## AlAgTa in Imma
ML-r²SCAN results
Poisson ratio: 0.27

## ScHf2Cu4Si4 in Immm
ML-r²SCAN results
Poisson ratio: 0.24

## Y3Ni2PdSn3 in P-62m
ML-r²SCAN results
Poisson ratio: 0.27

## Dy3GaRu in Pm-3m
ML-r²SCAN results
Poisson ratio: 0.30

## Ca5Ga8Co3Ru3 in Pmc21
ML-r²SCAN results
Poisson ratio: 0.28

## Sc2HfCo in Cmcm
ML-r²SCAN results
Poisson ratio: 0.30

## ZrNiPd2 in Pmmn
ML-r²SCAN results
Poisson ratio: 0.34

## Al10H10K2O8S2 in Cm
ML-r²SCAN+rVV10 results
Poisson ratio: 0.26